Surrogate-model predictions

With estimated HSE06, we obtain for the Si-on-Hf substitution immediately neighbouring Re on the Hf sublattice in monoclinic HfO2 (remark: shallow levels aren't counted) a thermodynamic charge transition level (0/-1) from the valence band of 4.61 eV.